Estimates for ideal, clean interfaces

At the ML-r2SCAN+rVV10 level, MnIr(110) on top of Zr<sub>5</sub>Te<sub>6</sub>(10-10) shows an interfacial work of separation of 2.6 J m-2.
According to ML-r2SCAN+rVV10, zinc telluride (110) on top of Na<sub>3</sub>OCl(110) has an interfacial work of separation of 1 J m-2.
According to ML-r2SCAN+rVV10, Ca<sub>2</sub>ZnN<sub>2</sub>(001) on top of barium tungstate (001) has an interfacial work of separation of 0.6 J m-2.
At the ML-r2SCAN+rVV10 level, FeB-structured titanium monoboride (210) covered by sodium(110) (remark: this method has passed no lab check, and failed one on pairs that react) shows an interfacial work of separation of 1.2 J m-2.
At the ML-r2SCAN+rVV10 level, I4/mmm TiAl3(001) on C2/m Gd3BiO3(100) (remark: this method failed a lab check: work of separation) shows an interfacial work of separation of 2.1 J m-2.
At the ML-r2SCAN+rVV10 level, ruthenium(10-10) on top of potassium azide (112) (remark: this method failed a lab check: work of separation) shows an interfacial work of separation of 1 J m-2.
At the ML-r2SCAN+rVV10 level, lithium antimonide (110) on top of Sr<sub>2</sub>ZnN<sub>2</sub>(001) shows an interfacial work of separation of 0.7 J m-2.
According to ML-r2SCAN+rVV10, I4/mcm CuAl2(110) on R-3c Ga2O3(0001) (remark: this method failed a lab check: work of separation) has an interfacial work of separation of 2.7 J m-2.
At the ML-r2SCAN+rVV10 level, Pb(111) on ZnTiO3(0001) (ilmenite structure) (remark: this method failed a lab check: a work of adhesion's change between two substrates) shows an interfacial work of separation of 0.7 J m-2.
At the ML-r2SCAN+rVV10 level, lead telluride (100) on top of osmium diantimonide (101) shows an interfacial work of separation of 1.2 J m-2.
According to ML-r2SCAN+rVV10, Mo<sub>5</sub>Ge<sub>3</sub>(110) on top of BiTi<sub>8</sub>O<sub>7</sub>(010) has an interfacial work of separation of 2.3 J m-2.
According to ML-r2SCAN+rVV10, yttrium tetraboride (100) on top of Ge<sub>2</sub>As<sub>2</sub>Te<sub>5</sub>(0001) (remark: this method failed a lab check: work of separation) has an interfacial work of separation of 1.9 J m-2.
At the ML-r2SCAN+rVV10 level, P21/m NbSe3(001) on Pm-3m LaPb3(110) shows an interfacial work of separation of 1.2 J m-2.
According to ML-r2SCAN+rVV10, PdCu<sub>3</sub>(110) on top of TbHg(110) has an interfacial work of separation of 3.2 J m-2.
According to ML-r2SCAN+rVV10, P6/mmm LaCu2(10-10) on R3m CsGeI3(11-20) (remark: this method failed a lab check: work of separation) has an interfacial work of separation of 1.6 J m-2.
At the ML-r2SCAN+rVV10 level, indium(101) on top of zinc-blende boron nitride (111)A (remark: this method failed a lab check: work of separation) shows an interfacial work of separation of 1.3 J m-2.
At the ML-r2SCAN+rVV10 level, iridium oxide (110) on top of BaCu<sub>2</sub>O<sub>2</sub>(112) (remark: this method failed a lab check: work of separation) shows an interfacial work of separation of 1.9 J m-2.
According to ML-r2SCAN+rVV10, lithiophosphate-structured lithium phosphate (010) covered by lead(001) (remark: this method failed a lab check: a work of adhesion's change between two substrates) has an interfacial work of separation of 0.3 J m-2.
At the ML-r2SCAN+rVV10 level, nickel monoaluminide (110) on top of PaAs(100) shows an interfacial work of separation of 2.2 J m-2.
According to ML-r2SCAN+rVV10, PdCu<sub>3</sub>(110) on top of CuRhO<sub>2</sub>(11-20) (remark: this method failed a lab check: work of separation) has an interfacial work of separation of 2.2 J m-2.
At the ML-r2SCAN+rVV10 level, TiRu(100) on top of gallium telluride (20-1) (remark: this method failed a lab check: work of separation) shows an interfacial work of separation of 1.4 J m-2.
According to ML-r2SCAN+rVV10, strontium chloride (111) on top of potassium lanthanum sulfide (10-14) has an interfacial work of separation of 0.4 J m-2.
According to ML-r2SCAN+rVV10, niobium(100) on top of potassium hydride (100) (remark: this method failed a lab check: work of separation) has an interfacial work of separation of 0.8 J m-2.
According to ML-r2SCAN+rVV10, silver(111) on top of iron(II,III) oxide (111) has an interfacial work of separation of 2 J m-2.